Compound & Symmetry & Theory & mh [m0] \\
\hline
Sc2Te3 & Immm & ML-r2SCAN+rVV10 & 0.27 \\